Compound  Theory  Remark  EWF [eV]
largely disordered Ni3Cd/HfO2, with 4.5 O/nm² at the interface  ML-r2SCAN  a learned potential made the glass; this method failed a lab check  5.0
VMo/Al2O3  ML-r2SCAN  a learned potential made the glass; this method failed a lab check  3.9
crystalline Au3NbHf4/HfO2, with 2 O/nm² at the interface  ML-r2SCAN  a learned potential made the glass; this method failed a lab check  3.7
InHf on amorphous HfO2  ML-r2SCAN  a learned potential made the glass; this method failed a lab check  3.7
Sc3Mo on amorphous ZrO2  ML-r2SCAN  a learned potential made the glass; this method failed a lab check  3.6
largely disordered LuTi/Al2O3, with 2 O/nm² at the interface  ML-r2SCAN  a learned potential made the glass; this method failed a lab check  3.3
Cr3V/SiO2  ML-r2SCAN  a learned potential made the glass; this method failed a lab check  4.0
crystalline Ga3ScC4/ZrO2, with 7 O/nm² at the interface  ML-r2SCAN  a learned potential made the glass; this method failed a lab check  4.0